Machine-learning estimates, not calculations

At the ML-HSE level, Cu_i-C_O in monoclinic zirconia in P21/c (remark: shallow levels aren't counted) shows a (3-/-) transition level above the valence band of 5.14 eV.

At the ML-estimated HSE level, Ag on Si's site next to Al on Si's site in α-quartz SiO2 in P3221 (remark: shallow levels aren't counted) shows a (-/0) acceptor level above the valence band of 1.72 eV.

At the ML-predicted HSE level, Fe on Hf's site next to Te on O's site in HfZrO4 in Pc (an ordered alloy) (remark: shallow levels aren't counted) shows a (+/3+) transition level above the valence band of 1.57 eV.

At the surrogate HSE level, Ge on Ga's site next to Nb on Ga's site in beta-Ga2O3 in C2/m (remark: shallow levels aren't counted) shows a (2+/3+) triple donor level above the valence band of 2.48 eV.

According to ML-predicted HSE, Cu on Zn's site next to interstitial Cl in wurtzite ZnO in P63mc (remark: shallow levels aren't counted) has a (0/+) donor level above the valence band of 1.84 eV.

According to ML-estimated HSE, Y_Sr-Ag_Ti in tetragonal strontium titanate in I4/mcm (remark: shallow levels aren't counted) has a (0/+) donor level above the valence band of 0.64 eV.

At the estimated HSE level, Cr_i-Be_C in diamond (carbon) (remark: shallow levels aren't counted) shows a (0/+) donor level above the valence band of 1.75 eV.

At the ML-predicted HSE level, Fe_i-V_Ge in rutile germanium dioxide in P42/mnm (remark: shallow levels aren't counted) shows a (3-/2-) triple acceptor level above the valence band of 3.38 eV.

According to ML-HSE, N_i-Zn_Si in 4H-silicon carbide (remark: shallow levels aren't counted) has a (0/+) donor level above the valence band of 0.33 eV.

According to ML-estimated HSE, In_i-Se_O in c-indium oxide (remark: shallow levels aren't counted) has a (3+/5+) transition level above the valence band of 0.46 eV.

According to ML-predicted HSE, Ta on In's site next to a vacancy of P in zinc-blende InP in F-43m (remark: shallow levels aren't counted) has a (0/+) donor level above the valence band of 1.1 eV.

According to estimated HSE, Zn on Al's site next to interstitial K in alpha-Al2O3 in R-3c (remark: shallow levels aren't counted) has a (0/+) donor level above the valence band of 0.67 eV.

At the ML-predicted HSE level, N_i-Ti_W in tungstenite (tungsten disulfide) in P63/mmc (remark: shallow levels aren't counted) shows a (-/0) acceptor level above the valence band of 0.37 eV.

According to ML-HSE, P_Ge-Ba_Ge in diamond-cubic germanium in Fd-3m (remark: shallow levels aren't counted) has a (-/0) acceptor level above the valence band of 0.45 eV.

At the ML-estimated HSE level, Sn_B-Se_N in hexagonal boron nitride (remark: shallow levels aren't counted) shows a (+/2+) double donor level above the valence band of 1.79 eV.

At the ML-estimated HSE level, I_O-C_La in hexagonal lanthanum oxide (remark: shallow levels aren't counted) shows a (4+/6+) transition level above the valence band of 0.48 eV.

At the estimated HSE level, H_i-Sc_Mo in 2H-molybdenum disulfide (remark: shallow levels aren't counted) shows a (-/0) acceptor level above the valence band of 0.17 eV.

According to ML-predicted HSE, Re on W's site next to Ti on W's site in 2H-WSe2 in P63/mmc (remark: shallow levels aren't counted) has a (-/0) acceptor level above the valence band of 0.28 eV.

According to estimated HSE, V_Mg-F_O in magnesium oxide in Fm-3m (remark: shallow levels aren't counted) has a (-/0) acceptor level above the valence band of 0.72 eV.

According to ML-estimated HSE, Cu_i-V_Hf in monoclinic hafnium oxide (remark: shallow levels aren't counted) has a (2-/-) double acceptor level above the valence band of 1.9 eV.

According to ML-HSE, F_i-As_Y in bixbyite yttrium oxide (remark: shallow levels aren't counted) has a (-/+) transition level above the valence band of 2.98 eV.

At the ML-HSE level, H_i-V_Al in zinc-blende aluminum arsenide in F-43m (remark: shallow levels aren't counted) shows a (0/+) donor level above the valence band of 0.21 eV.

At the ML-HSE level, a vanadium interstitial next to a hydrogen interstitial in w-aluminum nitride (remark: shallow levels aren't counted) shows a (0/+) donor level above the valence band of 3.63 eV.

At the ML-estimated HSE level, Li on Be's site next to interstitial Na in wurtzite BeO in P63mc (remark: shallow levels aren't counted) shows a (2-/0) transition level above the valence band of 9.02 eV.